Values estimated by a neural network for real and hypothetical materials.

Q: What does ML-DFT (r2SCAN) give for the Co–Ru antisite pair in rhombohedral LaCo2Ru (space group R-3m) (charge: 0)?
A: The total energy change on exchanging the positions of two nearby atoms is 0.02 eV.

Q: What does ML-HSE06 on a learned potential's paths give for Na_i migration in trigonal Na14Mn2O9 (space group P-3) (ion charge: 1, path: the easiest)?
A: The migration barrier E_m is 0.67 eV.

Task: estimate the ML-r²SCAN with HSE06's shift result for amorphous As51Sb13Se36 (remark: a learned potential made the glass; this method failed a lab check).
Answer: predicted optical band gap (Tauc) 1.08 eV

Task: estimate the ML-r²SCAN with HSE06 band edges result for a selenium-site vacancy in monoclinic Li3Y2USe6 (space group C2/m) (under the most favorable growth conditions for the defect) (remark: further charges may be stable).
Answer: defect formation energy at mid-gap 1.40 eV

Q: What does ML-r²SCAN+rVV10 give for I41/a BaWO4(101) on Fm-3m ScAs(100) (remark: this method failed a lab check)?
A: The work of separation is 0.50 J/m^2.

Task: estimate the ML-DFT (r2SCAN) result for a La3In/gallium antimonide (001) Schottky junction.
Answer: interfacial energy γ -2.14 J/m^2

Task: estimate the ML-r²SCAN+rVV10 result for the dicalcium nitride/ML bismuth oxychloride contact.
Answer: work of adhesion W_adh for rigid separation 2.09 J/m^2

Task: estimate the ML-DFT (r2SCAN) result for the orthorhombic VRuRh4(010) surface (space group Cmmm).
Answer: surface energy 2.47 J/m^2